Surrogate-model predictions

Within ML-r2SCAN+rVV10, ThIr5(0001) on top of PrHg(110) is found to have an ideal work of separation of 3.96 J m-2.

NiMnSb(110) on top of Bi3Se4(0001) was studied in ML-r2SCAN+rVV10, where its ideal work of separation equals 1.19 J m-2.

Within ML-r2SCAN+rVV10, Na3As(10-10) on top of AlN(10-10) is found to have an ideal work of separation of 1.1 J m-2.

Within ML-r2SCAN+rVV10, Fm-3m TiC(100) on P-3m1 MgI2(0001) (remark: this method failed a lab check: work of separation) is found to have an ideal work of separation of 0.21 J m-2.

CoGe(110) on top of InN(0001)A was studied in ML-r2SCAN+rVV10 (remark: this method failed a lab check: work of separation), where its ideal work of separation equals 2.63 J m-2.

Within ML-r2SCAN+rVV10, Pnma Sb2S3(100) on I-42d CdSnP2(100) is found to have an ideal work of separation of 0.5 J m-2.

Within ML-r2SCAN+rVV10, Pm-3m ThRh3(100) on Im-3m Ra(100) is found to have an ideal work of separation of 2.54 J m-2.

RbCl(100) on top of RuIn3(001) was studied in ML-r2SCAN+rVV10, where its ideal work of separation equals 0.27 J m-2.

Within ML-r2SCAN+rVV10, MgPd(100) on top of PtTe2(0001) is found to have an ideal work of separation of 1.57 J m-2.

Within ML-r2SCAN+rVV10, BaAgP(10-10) on top of GeS(100) is found to have an ideal work of separation of 0.6 J m-2.

Ti(0001) on top of K2SO4(001) was studied in ML-r2SCAN+rVV10 (remark: this method failed a lab check: work of separation), where its ideal work of separation equals 0.57 J m-2.

Within ML-r2SCAN+rVV10, AlNbO4(001) on top of CuInS2(101) is found to have an ideal work of separation of 0.48 J m-2.

Within ML-r2SCAN+rVV10, Fm-3m Au(111) on Pm-3m YPt3(100) is found to have an ideal work of separation of 2.89 J m-2.

Pb(110) on top of CuGaO2(01-12) was studied in ML-r2SCAN+rVV10 (remark: this method failed a lab check: work of separation), where its ideal work of separation equals 0.64 J m-2.

Within ML-r2SCAN+rVV10, Ir2Si(010) on top of LiTl(100) is found to have an ideal work of separation of 2.28 J m-2.

Within ML-r2SCAN+rVV10, ZrGeTe4(010) on top of CuSbS2(001) is found to have an ideal work of separation of 0.24 J m-2.

Within ML-r2SCAN+rVV10, AlSb(111)B on top of BaMg2Bi2(0001) is found to have an ideal work of separation of 1.02 J m-2.

Cu3Au(111) on top of Pd(111) was studied in ML-r2SCAN+rVV10, where its ideal work of separation equals 3.84 J m-2.

Be(10-10) on top of SiC(100) (F-43m) was studied in ML-r2SCAN+rVV10 (remark: this method failed a lab check: work of separation), where its ideal work of separation equals 4.36 J m-2.

TiAlN2(001) [rock salt (100)] on top of Ru(10-10) was studied in ML-r2SCAN+rVV10, where its ideal work of separation equals 3.88 J m-2.

the Pt(111)–W-terminated W2B(001) interface was studied in ML-r2SCAN+rVV10 (remark: this method has passed no lab check, and failed one on pairs that react), where its ideal work of separation equals 6.25 J m-2.

TiW(100) [bcc (100)] on top of Pa(110) was studied in ML-r2SCAN+rVV10, where its ideal work of separation equals 3.76 J m-2.

Within ML-r2SCAN+rVV10, SrTl(111) on top of Ba2MgWO6(111) (remark: this method failed a lab check: work of separation) is found to have an ideal work of separation of 1.82 J m-2.

Within ML-r2SCAN+rVV10, P63/mmc NiSb(0001) on P-3m1 La2O2S(0001) (remark: this method failed a lab check: work of separation) is found to have an ideal work of separation of 2.21 J m-2.

P4/mmm BaNb7O9(001) on I-4 ZnIn2Te4(001) was studied in ML-r2SCAN+rVV10 (remark: this method failed a lab check: work of separation), where its ideal work of separation equals 1.07 J m-2.

Within ML-r2SCAN+rVV10, Cmcm YGe(111) on I41md TaAs(001) is found to have an ideal work of separation of 3.4 J m-2.

LaCuO3(01-12) on top of ZrSi(010) was studied in ML-r2SCAN+rVV10, where its ideal work of separation equals 5.72 J m-2.

Ag2BaS2(10-11) on top of AgCuS(100) was studied in ML-r2SCAN+rVV10, where its ideal work of separation equals 0.51 J m-2.

P21/c Ba2TiO4(10-1) on Fd-3m Bi2Sn2O7(110) was studied in ML-r2SCAN+rVV10, where its ideal work of separation equals 1 J m-2.

Within ML-r2SCAN+rVV10, Al4CO4(010) on top of LuPO4(110) is found to have an ideal work of separation of 1.26 J m-2.

Nb(100) on top of CsCl(110) was studied in ML-r2SCAN+rVV10 (remark: this method failed a lab check: work of separation), where its ideal work of separation equals 0.63 J m-2.

Within ML-r2SCAN+rVV10, CaTi2O4(001) on top of ScTaO4(010) (remark: this method failed a lab check: work of separation) is found to have an ideal work of separation of 1.65 J m-2.